The numbers that follow are not calculations or measurements: all are machine-learned estimates of what the specified method would give. Some random noise has been added.

The value we adopt for the ML-estimated HSE06 total vacancy-dopant binding energy of the vacancy-centred Te2SiV cluster in Ge (remark: all defects neutral) is 4.83 eV.
Our ML-estimated HSE06 estimate of the binding energy (neutral pair relative to its separate neutral parts, positive if bound) for one Al atom in an interstitial position and the F-on-Ge substitution on neighbouring sites in SiGe, ordered as zinc blende (the real alloy is random) is 4.3 eV.
The table lists the ML-estimated HSE06 interstitial detachment energy (cost of moving the added interstitial far from the cluster, all species neutral) for the complex formed when the Zn_i defect joins a dopant-vacancy complex of composition B4V in silicon as 3.95 eV.
Our ML-estimated HSE06 estimate of the binding energy (neutral pair relative to its separate neutral parts, positive if bound) for Na on a host lattice site paired with Cl on the Ge sublattice at nearest-neighbour distance in Ge is 3.3 eV.
What does ML-estimated HSE06 give for the binding energy (separated minus paired, all defects neutral) of a pair of adjacent defects in Ge (Fd-3m) comprising substitutional Co on the Ge site and an extra Ni atom between lattice sites? 1.52 eV.
ML-estimated HSE06 | the vacancy-dopant cluster SeB3V in germanium (remark: all defects neutral) | cumulative binding energy | about 2.6 eV
The ML-estimated HSE06 number for the neutral complex binding energy of Hf on a host lattice site in the first coordination shell of the N-on-Ge substitution in germanium is 3.0 eV.
